Machine-learning estimates, not calculations

Q: What does surrogate HSE06 give for the H_i defect directly beside Sc occupying one Si site in 4H-SiC (P63mc)?
A: The binding energy of the -2 complex is -0.02 eV.

Q: What does ML-predicted HSE06 give for the As_Hf substitutional defect next to P at a site normally held by O in monoclinic HfO2?
A: The complex binding energy with E_F at the host's own trapped hole's level is -0.63 eV.

Q: What does surrogate HSE06 give for W on Ga's site next to interstitial Ga in wurtzite GaN (P63mc)?
A: The binding energy (positive if they attract) (between neutral defects) is 2.19 eV.

Task: estimate the estimated HSE06 result for Ta on the Ga site beside a Ge_Ga substitution in β-Ga2O3 (C2/m).
Answer: binding energy (positive if they attract) (Ge_Ga(+1) + Ta_Ga(+2) → Ge_Ga–Ta_Ga(+3)) -0.62 eV